Estimates, from a fitted model

ML-estimated elastic stiffness constant C11 [GPa]:
Cs2Hg3PtI9Br3: 18.8
AgB (silver boride) [Fm-3m]: 180
TaReO4 (tantalum rhenium oxide): 446
CsBaF3 (cesium barium fluoride): 66
CaN (calcium nitride): 106
Ba3Ta6Sn4Sb2O27: 224
intermetallic Be13Lu: 309
Sr0.06Zn0.94O (strontium zinc oxide): 187
PbMn0.18Nb0.82O3 (lead manganese niobium oxide): 156
ErAl8Cr4: 219
Zr0.5Hf0.5C: 475
intermetallic Pt0.74Lu0.26: 294
Ga2AlSb3 (gallium aluminum antimonide): 94
PbC7N9: 53
Co0.3Ni3.7: 278
CdBPS5: 62
LiRu2Br7 (lithium ruthenium bromide): 30.0
Re5Ge3 (rhenium germanide): 412
Mn0.95Nb0.05: 181
Nd2GeO5: 175
intermetallic NiTb4Tl: 88
Al3In4As7: 103
ZnMoF8 (zinc molybdenum fluoride): 54
Ti0.75Zr0.25N0.91 (titanium zirconium nitride): 561